These calculated values have been blurred a little, so none is exact

formula; system; theory; remark; binding energy associated with S_O(+2) + Sc_Hf(-1) → S_O–Sc_Hf(+1) [eV]
monoclinic HfO2; nearest-neighbor pair of Sc substituting for Hf and S substituting for O; approximate HSE06; a level of S_O–Sc_Hf may be missing; 0.87